Machine-learning estimates, not calculations

Crystal  Space group  System  Functional  Remark  Result
monoclinic HfO2  -  Ag_Hf substitution next to Lu replacing a Hf atom  estimated HSE06  -  binding energy associated with Ag_Hf(0) + Lu_Hf(-1) → Ag_Hf–Lu_Hf(-1) 0.49 eV
diamond  -  As_int^+1  ML-predicted r2SCAN  -  rate-limiting migration barrier 4.57 eV
zinc-blende GaAs  -  In_Ga substitutional defect in the first coordination shell of P occupying one Ga site  ML-estimated HSE06  -  binding energy at E_F = the conduction band's bottom 0.15 eV
monoclinic ZrO2  -  first-neighbour pair formed by a single B atom replacing Zr and the O vacancy  ML-estimated HSE06  shallow levels aren't counted  transition level for +1/0 relative to the VBM 4.28 eV
hexagonal GeO2  -  substitutional Zr on the Ge sublattice next to a vacancy on the Ge site  ML-predicted HSE06  -  binding energy in the neutral charge state 1.72 eV
β-Ga2O3  -  N atom at an interstitial site beside a Ga_i interstitial  ML-predicted HSE06  -  energy lowering upon pairing, Ga_i(+3) + N_i(+1) → Ga_i–N_i(+4) -0.67 eV
3C-SiC  F-43m  In at a site normally held by C paired with the P_Si substitutional defect at nearest-neighbour distance  ML-predicted HSE06  shallow levels aren't counted  +2/+1 level relative to the VBM 0.37 eV
diamond-cubic Ge  Fd-3m  complex of the B-on-Ge substitution and a single Li atom replacing Ge at nearest-neighbour separation  surrogate HSE06  -  binding energy (positive if they attract) (B_Ge(-1) + Li_Ge(-1) + h⁺ → B_Ge–Li_Ge(-1)) 0.21 eV
β-Si3N4  -  Mg on Si's site next to Y on Si's site  surrogate HSE06  -  binding energy of the pair in charge state -2 -0.07 eV
θ-Al2O3  -  substitutional P on the Al sublattice beside Ge substituting for Al  ML-predicted HSE06  shallow levels aren't counted  charge transition level (+1/-1) below the conduction band minimum 1.53 eV
h-BN  -  Fe interstitial adjacent to Fe at a site normally held by B  estimated HSE06  -  fixed-charge binding energy for Fe_B(-1) + Fe_i(0) → Fe_B–Fe_i(-1) 1.41 eV
α-GaN  -  Ag on Ga's site next to As on N's site  ML-estimated HSE06  shallow levels aren't counted  position of the +4/+3 level above the VBM 0.05 eV